Cu on AlAs(110) was studied in ML-DFT (r2SCAN), where its specific interface energy γi equals 1.2 J m⁻².
triclinic Pa2GeO6 (P-1) was studied in ML-hybrid DFT (HSE06), where its ε(0) equals 27.
Within ML-r²SCAN+rVV10, amorphous Ga48Ge5Te47 (remark: a learned potential made the glass) is found to have a Young's modulus of 41 GPa.
hexagonal Li2BaSi3 (P6_3/mmc) was studied in ML-DFT (r2SCAN), where its bulk modulus B0 equals 47 GPa.